| Formula | Functional | Remark | Result |
|---|---|---|---|
| zircon-structured HfSiO4 (101)–RuAl (110) interface | ML-r²SCAN+rVV10 with HSE06 band edges | - | electron barrier 3.52 eV |
| LaBi (100) grown on BaSnO3 (110) | ML-r²SCAN+rVV10 | this method failed a lab check | work of separation 1.36 J/m² |